# Output of a DFT surrogate for possibly hypothetical materials (not calculations)

amorphous Hf62Al27Mo11 oxide / ML-r2SCAN with HSE06's shift (remark: a learned potential made the glass; this method failed a lab check) / predicted Tauc gap: 4.03 eV
glassy Nb–Hf–La–Ti–O (17.3 at.% Nb, 6.9 at.% Hf, 5.7 at.% La, 1.6 at.% Ti and 68.6 at.% O) / ML-r2SCAN with HSE06's shift (remark: a learned potential made the glass; this method failed a lab check) / predicted Tauc gap: 4.35 eV